These calculated values have been blurred a little, so none is exact

Formula  Symmetry  System  Theory  Remark  Result
alpha-quartz SiO2  P3221  As on Si's site next to interstitial H  approximate hybrid DFT (HSE06)  As_Si–H_i(+2) is lower with its parts further apart  binding energy (positive if they attract) (As_Si(+1) + H_i(+1) → As_Si–H_i(+2)) -1.77 eV
baddeleyite-type HfO2  -  defect pair of a Ta atom occupying a Hf lattice site and a Ca atom occupying a Hf lattice site (Ta_Hf–Ca_Hf)  approximate hybrid DFT (HSE06)  the host may rearrange around Ca_Hf(0)  binding energy (positive if they attract) (between neutral defects) 3.57 eV
rhombohedral YOF  R-3m, No. 166  diffusion of the Sn_Y-V_Y complex, -2 charge state  approximate DFT (r2SCAN)  -  migration barrier (within the (0 0 1) plane) 3.78 eV
GaP  F-43m  S migration by the vacancy mechanism, zinc-blende, on P's site, paired with a vacancy of P, charge +2  approximate DFT (r2SCAN)  The guest and the vacancy have formal charges of one sign, so they may repel, and be kept together only by the definition  migration barrier (in all three dimensions) 2.78 eV
HfZrO4  Pc  La on Zr's site next to Y on Hf's site, an ordered alloy  approximate hybrid DFT (HSE06)  the host may rearrange around La_Zr–Y_Hf(+2); the host may rearrange around La_Zr(+1); the host may rearrange around Y_Hf(+1)  binding energy (positive if they attract) (La_Zr(+1) + Y_Hf(+1) → La_Zr–Y_Hf(+2)) 0.53 eV
β-Si3N4  P6_3/m, No. 176  interstitial Mg (Mg_i) diffusion, +2 charge state  approximate DFT (r2SCAN)  -  migration barrier (along [0 0 1]) 0.04 eV
Si  -  defect pair of a Si self-interstitial and a substitutional S atom (Si_i–S_Si)  approximate hybrid DFT (HSE06)  S_Si–Si_i(0) has rearranged away from the named sites  binding energy (positive if they attract) (Fermi level at mid-gap) 3.75 eV
monoclinic Ga2O3  -  defect pair of a vacancy on the Ga sublattice and a Ge atom occupying a Ga lattice site (V_Ga–Ge_Ga)  approximate hybrid DFT (HSE06)  v_Ga can rearrange into a lower defect  binding energy (positive if they attract) (Ge_Ga(+1) + v_Ga(-1) → Ge_Ga–v_Ga(0)) 0.39 eV
N1 Ti1  -  diffusion of the As_N-V_N complex  approximate DFT (r2SCAN)  -  migration barrier (in all three dimensions) 3.45 eV
wurtzite GaN  P63mc  Cd on Ga's site next to Mg on Ga's site  approximate hybrid DFT (HSE06)  -  binding energy (positive if they attract) (Fermi level at mid-gap) -0.58 eV
InGaZnO4  P2/m  Sn on Ga's site next to Zn on Ga's site, an ordered alloy  approximate hybrid DFT (HSE06)  -  binding energy (positive if they attract) (Fermi level at mid-gap) 0.73 eV
alpha-Al2O3  R-3c  C on O's site next to Ti on Al's site  approximate hybrid DFT (HSE06)  -  transition level above valence band (0/-1) 3.88 eV
zircon-type ZrSiO4  I4_1/amd, No. 141  interstitial Ru (Ru_i) diffusion, +2 charge state  approximate hybrid DFT (HSE06)  At the highest saddle the closed shell isn't the lowest electronic state; If the spin changes on the way, to 2 unpaired electrons, the barrier in r2SCAN could be as low as 1.82 eV; If the spin changes on the way, to 2 unpaired electrons, the barrier in HSE06 could be as low as 1.93 eV  migration barrier (along [0 0 1]) 1.82 eV
In1 P1  -  defect pair of H in an interstitial position and a Be atom occupying an In lattice site (H_i–Be_In)  approximate hybrid DFT (HSE06)  -  binding energy (positive if they attract) (Be_In(-1) + H_i(+1) → Be_In–H_i(0)) 0.89 eV
4H-SiC  -  defect pair of a Be atom occupying a Si lattice site and an As atom occupying a Si lattice site (Be_Si–As_Si)  approximate hybrid DFT (HSE06)  -  binding energy (positive if they attract) (As_Si(+1) + Be_Si(-1) → As_Si–Be_Si(0)) 0.43 eV
cubic In2O3  -  defect pair of a N atom occupying an O lattice site and an Al atom occupying an In lattice site (N_O–Al_In)  approximate hybrid DFT (HSE06)  -  binding energy (positive if they attract) (between neutral defects) 0.24 eV
bixbyite Y2O3  Ia-3, No. 206  interstitial Mg (Mg_i) diffusion, +2 charge state  approximate DFT (r2SCAN)  -  migration barrier (in all three dimensions) 1.29 eV
Ge  -  defect pair of O in an interstitial position and a substitutional B atom (O_i–B_Ge)  approximate hybrid DFT (HSE06)  -  binding energy (positive if they attract) (between neutral defects) 1.31 eV
TiSi2  Fddd  Mn migration by the vacancy mechanism, C54, on Ti's site, paired with a vacancy of Ti  approximate DFT (r2SCAN)  -  migration barrier (along [0 1 1]) 4.29 eV
baddeleyite (ZrO2)  -  defect pair of a N atom occupying an O lattice site and a C atom occupying an O lattice site (N_O–C_O)  approximate hybrid DFT (HSE06)  a level of C_O–N_O may be missing  binding energy (positive if they attract) (C_O(-2) + N_O(-1) → C_O–N_O(-3)) -0.35 eV
As1 Ga1  -  vacancy on the Ga sublattice (V_Ga)  approximate hybrid DFT (HSE06)  v_Ga can rearrange into a lower defect  transition level above valence band (-2/-3) 0.75 eV
CdTe  F-43m  Mn migration by the interstitial mechanism, zinc-blende, charge +2, unpaired electrons: 5  approximate hybrid DFT (HSE06)  The lowest form's or the saddle's largest moves, in the smaller cell and then in HSE06, add up to over 0.8 Å, so HSE06's value is less sure  migration barrier (in all three dimensions) 0.76 eV
wurtzite ZnO  P63mc  Mg on Zn's site next to Na on Zn's site  approximate hybrid DFT (HSE06)  a level of Na_Zn may be missing  binding energy (positive if they attract) (Fermi level at the conduction band's bottom) -0.22 eV
2H-WS2  P63/mmc  Mo on W's site next to O on S's site  approximate hybrid DFT (HSE06)  -  binding energy (positive if they attract) (Mo_W(0) + O_S(0) → Mo_W–O_S(0)) -0.14 eV